formula; space group; case; method; migration barrier [eV]
Bi3Cu6Sb3Se5S13; Pm, monoclinic; Sb_i diffusion, ion charge: 2, path: the easiest; ML-HSE06 on a learned potential's paths; 0.6
ZrPdO3; P-1, triclinic; O vacancy migration, path: the easiest; ML-r2SCAN on a learned potential's paths; 0.9
MnFe2S4; I41/acd, tetragonal; Fe vacancy migration, ion charge: 2, path: the easiest; ML-r2SCAN+U on a learned potential's paths; 0.9
YbTi2Ga20; Fd-3m; Ga migration by the interstitial mechanism, path: the easiest; ML-r2SCAN on a learned potential's paths; 0.3
GeSi6C7; P63, hexagonal; Si vacancy migration, ion charge: 2, path: the easiest; ML-r2SCAN on a learned potential's paths; 2.4
copper niobium sulfide; I-42m, tetragonal; Cu vacancy migration, path: the easiest; ML-r2SCAN on a learned potential's paths; 0.7
ZnNi6; R-3, rhombohedral; Ni vacancy migration, path: the easiest; ML-r2SCAN on a learned potential's paths; 1.0
Y2In14Si2PtO30; P-1, triclinic; Pt vacancy migration, ion charge: 3, path: the easiest; ML-HSE06 on a learned potential's paths; 3.1
MgVGe; P4/nmm; Ge migration by the vacancy mechanism, path: the easiest; ML-r2SCAN on a learned potential's paths; 1.4
CeAg4In6; P-6m2; Ce migration by the vacancy mechanism, path: the easiest; ML-r2SCAN on a learned potential's paths; 2.5
germanium(II) sulfide; Pnma, orthorhombic; S vacancy migration, ion charge: -2, path: the easiest; ML-HSE06 on a learned potential's paths; 0.7
Ag; Im-3m; Ag migration by the interstitial mechanism, path: the easiest; ML-r2SCAN on a learned potential's paths; 0.0
LaSc2Pd3; R-3m; Pd migration by the interstitial mechanism, path: the easiest; ML-r2SCAN on a learned potential's paths; 0.5
CrPdO2 delafossite; -; O_i diffusion, path: the easiest; ML-r2SCAN+U on a learned potential's paths; 1.1
GaAl3N4; P2; Al migration by the interstitial mechanism, charge: 3, path: the easiest; ML-HSE06 on a learned potential's paths; 1.5
Co5Mg2GeB2; P4/mbm, tetragonal; Co_i diffusion, path: the easiest; ML-r2SCAN on a learned potential's paths; 0.4
hafnium germanate; C2/m, monoclinic; O vacancy migration, ion charge: -2, path: the easiest; ML-r2SCAN+U on a learned potential's paths; 0.8
NaCl·2H2O; P21/c, monoclinic; H_i diffusion, ion charge: 2, path: the easiest; ML-r2SCAN on a learned potential's paths; 0.2
V2SiO5; I41/amd; O migration by the vacancy mechanism, charge: -2, path: the easiest; ML-r2SCAN+U on a learned potential's paths; 0.9
GaC; I41/amd, tetragonal; C vacancy migration, path: the easiest; ML-r2SCAN on a learned potential's paths; 1.9
RaMo(PO4)2; P-1; Ra migration by the vacancy mechanism, charge: 2, path: the easiest; ML-r2SCAN+U on a learned potential's paths; 1.8
Ac7TeI7O10; P-1, triclinic; O vacancy migration, ion charge: -2, path: the easiest; ML-HSE06 on a learned potential's paths; 0.8
scandium monoboride; Cmcm, orthorhombic; B vacancy migration, path: the easiest; ML-r2SCAN on a learned potential's paths; 1.3
ordered Zn0.75Mg0.25S; I-42m, tetragonal; S_i diffusion, path: the easiest; ML-HSE06 on a learned potential's paths; 0.5